Task: estimate the ML-r2SCAN+rVV10 with HSE06 band edges result for calcium(001) bonded to tungsten trioxide (−101).
Answer: electron barrier -0.1 eV

Task: estimate the ML-r2SCAN+rVV10 with HSE06 band edges result for nickel monoaluminide (110) bonded to zinc tungstate (010).
Answer: electron barrier 0.4 eV

Task: estimate the ML-r2SCAN+rVV10 with HSE06 band edges result for silver(001) bonded to lithium tantalate (11−20).
Answer: electron barrier 1.1 eV

Task: estimate the ML-r2SCAN+rVV10 with HSE06 band edges result for Ru(0001) on SiO2(001) (α-cristobalite structure).
Answer: electron barrier 3.6 eV